Machine-learning estimates, not calculations

When Cu atom at an interstitial site [+2] in YF3 (space group Pnma) (orthorhombic) is calculated with surrogate HSE06, the activation energy for migration is 1.46 eV.
We ran surrogate HSE06 on one Si atom in place of a host S atom and the O interstitial on neighbouring sites in zinc-blende ZnS (space group F-43m) (remark: shallow levels aren't counted) and found that its -2/-4 charge-state transition energy above the VBM is 3.01 eV.
When Br(i) in the +1 charge state in ZnSe (zinc-blende) is calculated with ML-estimated HSE06, the activation energy for migration is 0.83 eV.
We ran estimated HSE06 on the H_i-Mn_i complex in hexagonal La2O3 and found that its binding energy (positive if they attract) (between neutral defects) is 2.41 eV.